Approximate values: calculated results with some random noise added.

The predicted energy to transfer the dopant from the GaN interior to the interface for the AlN/GaN(0001) heterojunction with an interfacial O_N defect (2.85 x 10^14 cm^-2), using approximate HSE06, is about 0.14 eV.
The approximate HSE06 (VASP, unrelaxed, k points: 2) value of the change in electron Schottky barrier height for P for Si in plane 2 (site 2, with 1 Ti and 4 Si as neighbours) at a contact of amorphous Ti0.50Si0.50 on Si, sample 7 is -0.36 eV.
Q: What is the approximate r2SCAN migration barrier in all three dimensions for vacancy-mediated Cl diffusion on the O sublattice in tetragonal TiO<sub>2</sub> (P4<sub>2</sub>/mnm, no. 136, rutile, 3+ charge state)? A: 1.89 eV.
Using approximate r2SCAN+rVV10 with HSE06 band edges, we find that the VBO (bottom layer − the top layer) for monolayer WSTe stacked on monolayer phosphorene (remark: this method failed a lab check: barrier for holes) is -1.04 eV.
This section concerns an atom of selenium inserted among 3 Ti, 1 Ge and 3 Si neighbours in a void of the amorphous Ti<sub>0.50</sub>(Si,Ge)0.50 contact film on Si<sub>0.5</sub>Ge<sub>0.5</sub> (sample no. 10, site no. 3), whose energy of segregation from the bulk in approximate HSE06 + spin-orbit coupling is about -2.47 eV.
Applied to Ni migration by the interstitial mechanism in Ga2O3 (C2/m, β-phase, charge +2, unpaired electrons: 2), approximate HSE06 gives the barrier to migration in the [0 1 0] direction as 0.6 eV.
If approximate r2SCAN+rVV10 with HSE06 band edges is used for hexagonal CuAlO<sub>2</sub>(10-10) grown on tetragonal AlInAs<sub>2</sub>(001) [zincblende (100)], the resulting VBO (film − the substrate) is -1.77 eV.
Modelling Zn migration by the interstitial mechanism in HfSiO4 (I41/amd, zircon-type, charge +2) with approximate r2SCAN, one finds that the three-dimensional diffusion barrier (upper limit) is 2.22 eV.
In approximate r2SCAN, the ε(0/−1) − E<sub>v</sub> associated with a nearest-neighbor V<sub>N</sub>–Mg<sub>B</sub> pair in h-BN (P6<sub>3</sub>/mmc, no. 194) is about 3.62 eV.
